Predictions of a model fitted to DFT for real and hypothetical materials (not simulated directly)

Formula & Symmetry & Functional & Birefringence \\
\hline
PrFe(AsO4)2 & I-4m2 & ML-DFT-HSE06 & 0.153 \\